ML-DFT-r2SCAN gives monoclinic Nb₃MoMnBeSi₂ (C2/m, No. 12) an incompressibility of 197 GPa.
ML-DFT-r2SCAN predicts that the (0001) face of trigonal Sr₄Nb₂O₉ (P3̄c1, No. 165) has an ionisation energy of 3.01 eV.